Within ML-DFT-r2SCAN, Ba2CuInS4 in P-4m2 (at 300 K) is found to have an isotopically pure lattice thermal conductivity of 1.6 W/(m K). P$_2$S in Pbcm, No. 57 (at a temperature of 300 K) was studied in ML-DFT-r2SCAN, where its isotopically pure lattice thermal conductivity equals 11 W/(m K). Within ML-DFT-r2SCAN, Ag$_3$AlP$_2$ in Ibam, No. 72 (temperature: 300) is found to have a mean lattice thermal conductivity with one isotope of each element at 300 K by the Boltzmann equation in r2SCAN of 0.8 W/(m K). Within ML-DFT-r2SCAN, BaIr4In2Ge4 in I-42m (temperature: 300) is found to have a mean lattice thermal conductivity with one isotope of each element at 300 K by the Boltzmann equation in r2SCAN of 5 W/(m K). C$_{12}$H$_{14}$N$_4$O$_2$ in Pmn2$_1$, No. 31 was studied in ML-DFT-r2SCAN, where its mean lattice thermal conductivity with one isotope of each element at 300 K by the Boltzmann equation in r2SCAN equals 1.9 W/(m K). Within ML-DFT-r2SCAN, Mg$_2$N$_4$SrW in Pmn2$_1$, No. 31 (at a temperature of 300 K) is found to have an isotopically pure lattice thermal conductivity of 10 W/(m K). Within ML-DFT-r2SCAN, CuMgGe3N5 in P21 (at 300 K) is found to have an isotopically pure lattice thermal conductivity of 25 W/(m K). Within ML-r2SCAN+rVV10, AgCuLi$_{10}$MgNaTe$_8$ in C2/m, No. 12 is found to have a mean lattice thermal conductivity with one isotope of each element at 300 K by the Boltzmann equation in r2SCAN of 1.0 W/(m K). Within ML-DFT-r2SCAN, O$_4$Sn$_2$Th in I4/mmm, No. 139 (at a temperature of 300 K) is found to have an isotopically pure lattice thermal conductivity of 6 W/(m K). O$_4$SZn in Pmn2$_1$, No. 31 (at a temperature of 300 K) was studied in ML-r2SCAN+U, where its isotopically pure lattice thermal conductivity equals 2.3 W/(m K). Within ML-r2SCAN+rVV10, Cs$_3$In$_2$MoS$_5$Se in P2$_1$/c, No. 14 (at a temperature of 300 K) is found to have an isotopically pure lattice thermal conductivity of 0.5 W/(m K). Within ML-DFT-r2SCAN, O$_{10}$Sc$_4$SnZr in I4/mmm, No. 139 (at a temperature of 300 K) is found to have an isotopically pure lattice thermal conductivity of 6 W/(m K). Within ML-DFT-r2SCAN, AsMgOSc in P4/nmm, No. 129 (temperature: 300) is found to have a mean lattice thermal conductivity with one isotope of each element at 300 K by the Boltzmann equation in r2SCAN of 6 W/(m K). Within ML-r2SCAN+rVV10, BaCdPSbSr in Cmc2$_1$, No. 36 (at a temperature of 300 K) is found to have an isotopically pure lattice thermal conductivity of 1.7 W/(m K). Ba$_2$BiCu$_2$O$_6$Y in Cccm, No. 66 (temperature: 300) was studied in ML-DFT-r2SCAN, where its mean lattice thermal conductivity with one isotope of each element at 300 K by the Boltzmann equation in r2SCAN equals 2.2 W/(m K). Within ML-r2SCAN+U, MgO$_6$SrTi$_2$ in R3, No. 146 (at a temperature of 300 K) is found to have an isotopically pure lattice thermal conductivity of 5 W/(m K). Within ML-r2SCAN+U, SrCr2(Sb2O7)2 in P-1 (at 300 K) is found to have an isotopically pure lattice thermal conductivity of 6 W/(m K). Within ML-r2SCAN+rVV10, CoO$_8$Pt$_3$ in R$\bar{3}$m, No. 166 (at a temperature of 300 K) is found to have an isotopically pure lattice thermal conductivity of 98 W/(m K). Within ML-DFT-r2SCAN, Ga$_{26}$N$_{27}$V in Fm$\bar{3}$m, No. 225 is found to have a mean lattice thermal conductivity with one isotope of each element at 300 K by the Boltzmann equation in r2SCAN of 9 W/(m K). Within ML-DFT-r2SCAN, O$_5$Ra$_2$W in Pna2$_1$, No. 33 (at a temperature of 300 K) is found to have an isotopically pure lattice thermal conductivity of 1.4 W/(m K). Ca$_2$NbO$_6$Sc in R3, No. 146 was studied in ML-DFT-r2SCAN, where its mean lattice thermal conductivity with one isotope of each element at 300 K by the Boltzmann equation in r2SCAN equals 5 W/(m K). Within ML-DFT-r2SCAN, C$_2$LiLuO$_6$ in P$\bar{1}$, No. 2 (at a temperature of 300 K) is found to have an isotopically pure lattice thermal conductivity of 3.0 W/(m K). Within ML-DFT-r2SCAN, CsBaBi in F-43m (temperature: 300) is found to have a mean lattice thermal conductivity with one isotope of each element at 300 K by the Boltzmann equation in r2SCAN of 1.1 W/(m K). BaCuHoS$_3$ in C2/c, No. 15 (at a temperature of 300 K) was studied in ML-DFT-r2SCAN, where its isotopically pure lattice thermal conductivity equals 2.2 W/(m K).